Crystal	Functional	Remark	Elastic modulus [GPa]
amorphous Ga18.4In11.1Zr8.8O61.8	ML-r²SCAN+rVV10	a learned potential made the glass	116
amorphous silicon-tellurium-selenium-sulfur (35 at.% Si, 23 at.% Te, 20 at.% Se and 22 at.% S)	ML-r²SCAN+rVV10	a learned potential made the glass	15.0
amorphous Si22.4B7.8La5.3O64.5	ML-r²SCAN+rVV10	a learned potential made the glass	55
amorphous tin-tellurium (7 at.% Sn and 93 at.% Te)	ML-r²SCAN+rVV10	a learned potential made the glass	20.5